These calculated values have been blurred a little, so none is exact

Calculations on the complex formed by substitutional C on the O site and a Li interstitial (C$_{O}$–Li$_{i}$) in α-quartz SiO$_2$ with approximate HSE06 yield a binding energy (energy released on pairing) for C$_{O}^{2-}$ + Li$_{i}^{+}$ -> (C$_{O}$–Li$_{i}$)$^{-}$ of 3 eV.
With approximate r2SCAN, we obtain for Pt diffusing interstitially in zircon-type HfSiO$_4$ (net charge 0) an energy barrier for migration along [0 0 1] of 0.76 eV.
Calculations on the complex formed by substitutional C on the O site and substitutional Zr on the Hf site (CO–ZrHf) in o-HfO$_2$ [No. 29] with approximate HSE06 (remark: C_O–Zr_Hf(+6) has rearranged away from the named sites; the host may rearrange around C_O–Zr_Hf(+6); C_O–Zr_Hf(+6) may not be converged; the host may rearrange around C_O(+6); C_O(+6) may not be converged) yield a binding energy (energy released on pairing) for C$_{O}^{6+}$ + Zr$_{Hf}^{0}$ -> (C$_{O}$–Zr$_{Hf}$)$^{6+}$ of -0.07 eV.
Calculations on Al on Si's site next to interstitial Fe in diamond cubic Si [Fd-3m] with approximate HSE06 yield a binding energy (energy released on pairing) for Al$_{Si}^{-}$ + Fe$_{i}^{+}$ + h⁺ -> (Al$_{Si}$–Fe$_{i}$)$^{+}$ of 0.96 eV.